Predictions of a model fitted to DFT for known or invented materials.

Al15Sb2As4P3Se9 [P21/c], at 300 K
functional: ML-DFT-r2SCAN
median phonon group velocity (heat-carrying modes): 2.25 km s⁻¹